These calculated values have been blurred a little, so none is exact.

Density functional theory with approximate DFT-HSE06 puts the binding energy of the complex (> 0 is attractive) for neutral defects for Al on Ga's site next to Mg on Zn's site in InGaZnO4 (P2/m, an ordered alloy) at about 0.02 eV.
The value we adopt for the approximate DFT-r2SCAN E_m (3D, upper bound) of He hopping between interstitial positions in ordered zinc-blende InGaAs2 (P-4m2, tetragonal, net charge 0) is about 0.93 eV.
The conduction band offset E_c(Ag2BaGeS4) − E_c(ZrO2) for tetragonal Ag2BaGeS4(110) on top of tetragonal zirconia(100), according to approximate r²SCAN+rVV10 with HSE06 band edges, is about -0.78 eV.
In the case of the complex formed by a substitutional Mg impurity at the Hf site and a vacancy on the O sublattice in hafnium zirconium oxide HfZrO4 (Pc, monoclinic, long-range-ordered alloy), the binding energy of the complex (> 0 is attractive) for Fermi level at the conduction band minimum from approximate DFT-HSE06 is -0.74 eV.
Modelling the Sn–vacancy pair moving on the Co sublattice in hcp Co (P63/mmc, hexagonal) with approximate DFT-r2SCAN, one finds that the Q (diffusion) is about 2.59 eV.
Applied to Ag migration by the interstitial mechanism in HfZrO4 (Pc, ordered ferroelectric, charge +2, unpaired electrons: 1), approximate DFT-r2SCAN gives the E_m (3D, upper bound) as 2.9 eV.
Estimated change in n-type Schottky barrier height for substitutional Sn on Si site 3 of plane 4, with 4 Si nearest neighbors, in sample 4 of an amorphous Ni0.50Si0.50 contact to Si (approximate r²SCAN (VASP, unrelaxed, k points: 4, spin orbit: False)): 0.0 eV.
The approximate r²SCAN+rVV10 with HSE06 band edges conduction band offset E_c(InSe) − E_c(PbBi2Te4) for the 2D heterostructure indium monoselenide/PbBi2Te4 is 1.1 eV.
What does approximate DFT-HSE06 give for the binding energy of the complex (> 0 is attractive) for Fermi level at the host's own trapped hole's level of C on O's site next to interstitial H in HfZrO4 (Pc, an ordered alloy) (remark: the host may rearrange around C_O–H_i(+7); C_O–H_i(+7) may not be converged; the host may rearrange around C_O(+6); C_O(+6) may not be converged)? about -0.01 eV.
Note on the complex formed by a substitutional Ge impurity at the Al site and a vacancy on the N sublattice in 2H-AlN: binding energy of the complex (> 0 is attractive) for neutral defects with approximate DFT-HSE06 is 3.4 eV.
Method: approximate DFT-HSE06; property: energy with respect to the main interfacial site when substituting for nitrogen in the fourth atomic layer of GaN; structure: C in place of N at the interface of AlN on GaN(0001) (2.85×10¹⁴ per cm²); value: 0.01 eV.
At the approximate DFT-r2SCAN level, the migration barrier in all three dimensions for the N–vacancy pair moving on the S sublattice in zinc-blende ZnS (F-43m, cubic, singly negative) (remark: The lowest form's or the saddle's largest moves, in the smaller cell and then in HSE06, add up to over 0.8 Å, so HSE06's value is less sure) is about 3.62 eV.
